According to ML-r2SCAN+rVV10, amorphous P51B49 oxynitride with 16% N (remark: a learned potential made the glass) has a Young modulus of 59 GPa.

At the ML-r2SCAN+rVV10 level, amorphous Mo39Al33Ta28 oxide (remark: a learned potential made the glass) shows a formation energy per atom of -2.77 eV atom⁻¹.

At the ML-r2SCAN+rVV10 level, amorphous Sb11Si13Te72S4 (remark: a learned potential made the glass) shows a formation energy per atom of 0.01 eV atom⁻¹.

According to ML-r2SCAN+rVV10, a tetragonal PbClF(001)/hexagonal K$_{3}$Sb(10$\bar{1}$1) stack (remark: this method failed a lab check) has an interfacial work of separation of 0.41 J m-2.